Surrogate-model predictions

The Be_Al-Be_Al complex in rhombohedral perovskite lanthanum aluminate was studied in ML-hybrid DFT (HSE06), where its binding energy (> 0 is attractive) for Be_Al[0] + Be_Al[+] ⇌ (Be_Al–Be_Al)[+] equals 0.84 eV.
The Ca_Al-Ga_N complex in AlN (aluminum nitride) was studied in ML-estimated hybrid DFT (HSE06), where its binding energy (> 0 is attractive) for Ca_Al[−] + Ga_N[2+] ⇌ (Ca_Al–Ga_N)[+] equals 2.03 eV.
Within ML-estimated hybrid DFT (HSE06), Se on P's site next to a vacancy of Ga in zinc-blende GaP (F-43m) is found to have a binding energy (> 0 is attractive) for Se_P[+] + V_Ga[−] ⇌ (Se_P–V_Ga)[0] of 1.12 eV.
Within surrogate hybrid DFT (HSE06), the As_Mg-Coᵢ complex in MgO (magnesium oxide) is found to have a binding energy (> 0 is attractive) for As_Mg[−] + Coᵢ[0] ⇌ (As_Mg–Coᵢ)[−] of 1.54 eV.
Interstitial Mo diffusion in bixbyite scandium oxide (Ia3̄, no. 206) (q=0) was studied in surrogate DFT (r2SCAN), where its migration barrier equals 2.02 eV.
Ga on Al's site next to N on O's site in alpha-Al2O3 (R-3c) was studied in estimated hybrid DFT (HSE06), where its binding energy (> 0 is attractive) for Ga_Al[0] + N_O[+] ⇌ (Ga_Al–N_O)[+] equals 0.21 eV.
Ag on Ge's site next to P on Ge's site in diamond-cubic Ge (Fd-3m) was studied in ML-predicted hybrid DFT (HSE06), where its binding energy (> 0 is attractive) for Ag_Ge[2−] + P_Ge[+] ⇌ (Ag_Ge–P_Ge)[−] equals 1.05 eV.
Within ML-predicted hybrid DFT (HSE06), the Fe_Ga-Zr_In complex in InGaZnO₄ (IGZO) (P2/m, no. 10) (ordered alloy phase) (remark: shallow levels aren't counted) is found to have a double donor level (+/2+) above E_v of 0.12 eV.
Within ML-estimated hybrid DFT (HSE06), the F_N-Niᵢ complex in GaN (gallium nitride) is found to have a binding energy (> 0 is attractive) for F_N[2+] + Niᵢ[0] ⇌ (F_N–Niᵢ)[2+] of 0.32 eV.
Within ML-estimated hybrid DFT (HSE06), the O_Zr-Se_O complex in monoclinic zirconia (P2₁/c, no. 14) (remark: shallow levels aren't counted) is found to have a triple acceptor level (3−/2−) above E_v of 4.3 eV.
V_B-mediated Sb_B diffusion in zinc-blende boron arsenide (F4̄3m, no. 216) (q=-1) was studied in ML-predicted DFT (r2SCAN), where its migration barrier equals 3.84 eV.
The N_Si-P_Ge complex in zinc-blende Si₀.₅Ge₀.₅ (F4̄3m, no. 216) (ordered alloy phase) was studied in ML-hybrid DFT (HSE06), where its binding energy (> 0 is attractive) for E_F at midgap equals 0.98 eV.
Within ML-estimated hybrid DFT (HSE06), the Al_Si-Cl_C complex in 3C-silicon carbide (F4̄3m, no. 216) is found to have a binding energy (> 0 is attractive) for Al_Si[−] + Cl_C[+] ⇌ (Al_Si–Cl_C)[0] of 1.37 eV.
Within ML-predicted hybrid DFT (HSE06), Li on W's site next to Mg on W's site in 2H-WSe2 (P63/mmc) is found to have a binding energy (> 0 is attractive) for Li_W[+] + Mg_W[0] ⇌ (Li_W–Mg_W)[+] of 1.69 eV.
Within estimated hybrid DFT (HSE06), the In_Hf-Naᵢ complex in zircon-type hafnium silicate is found to have a binding energy (> 0 is attractive) for neutral pair from neutral constituents of 7.02 eV.
Within ML-predicted DFT (r2SCAN), V_Ga-mediated As_Ga diffusion in β-gallium oxide (C2/m, no. 12) (q=-3) is found to have a migration barrier of 2.81 eV.